According to ML-HSE06 hybrid DFT, monoclinic NaCa3H2As3O12 (No. 15) has an estimated least direct gap of 5.91 eV.

At the ML-r²SCAN+U level, monoclinic ordered Ba0.5Ca1.5CuO3 (No. 8) shows an estimated least direct gap of 1.70 eV.

According to ML-r²SCAN+U, cubic MnCaCs2F6 (No. 225) has an estimated least direct gap of 5.12 eV.

According to ML-r²SCAN+rVV10, orthorhombic Fe2C7O7S2 (No. 62) has an estimated least direct gap of 2.06 eV.

At the ML-HSE06 hybrid DFT level, monoclinic ReMg2TlN4 (No. 11) shows an estimated least direct gap of 2.99 eV.

According to ML-r²SCAN+rVV10, orthorhombic BSbI3Br3 (No. 62) has an estimated least direct gap of 2.54 eV.

According to ML-HSE06 hybrid DFT, rhombohedral Mg3B2Se6 (No. 166) has an estimated least direct gap of 2.41 eV.

At the ML-HSE06 hybrid DFT level, Cs3CdCl5 (I4/mcm) shows an estimated least direct gap of 5.00 eV.

According to ML-r2SCAN meta-GGA, orthorhombic GaGd2AsO7 (No. 74) has an estimated least direct gap of 2.99 eV.

According to ML-r²SCAN+rVV10, triclinic ZnAlNa7Ba3P6 (No. 2) has an estimated least direct gap of 1.42 eV.

At the ML-r²SCAN+rVV10 level, Mg2Ga2PN5 (Imm2) shows an estimated least direct gap of 2.47 eV.

At the ML-HSE06 hybrid DFT level, triclinic Ni2Li6O7 (No. 2) shows an estimated least direct gap of 2.27 eV.

At the ML-r²SCAN+rVV10 level, monoclinic As3PS4F4 (No. 7) shows an estimated least direct gap of 2.99 eV.

At the ML-r2SCAN meta-GGA level, monoclinic Zn3K2H8 (No. 7) shows an estimated least direct gap of 4.17 eV.

According to ML-HSE06 hybrid DFT, monoclinic HfP2MoO10 (No. 7) has an estimated least direct gap of 3.83 eV.

At the ML-HSE06 hybrid DFT level, triclinic Te2H9NO6As2 (No. 2) shows an estimated least direct gap of 4.90 eV.

According to ML-HSE06 hybrid DFT, orthorhombic Li2N2H12B2 (No. 19) has an estimated least direct gap of 7.76 eV.

At the ML-r²SCAN+rVV10 level, LaMo2O7F (P2/c) shows an estimated least direct gap of 3.69 eV.

According to ML-HSE06 hybrid DFT, rhombohedral Ag3TbS3 (No. 148) (remark: 4f levels left out) has an estimated least direct gap of 2.07 eV.

According to ML-r2SCAN meta-GGA, monoclinic MnBa2O5 (No. 15) has an estimated least direct gap of 0.35 eV.

According to ML-HSE06 hybrid DFT, monoclinic NdCe2K3S6 (No. 12) (remark: 4f levels left out) has an estimated least direct gap of 2.94 eV.

According to ML-HSE06 hybrid DFT, orthorhombic Ca2SiO4 (No. 62) has an estimated least direct gap of 5.91 eV.

At the ML-HSE06 hybrid DFT level, NaGaTe2 (P-4m2) shows an estimated least direct gap of 0.97 eV.

At the ML-HSE06 hybrid DFT level, orthorhombic Fe2FrRbCl8 (No. 46) shows an estimated least direct gap of 3.59 eV.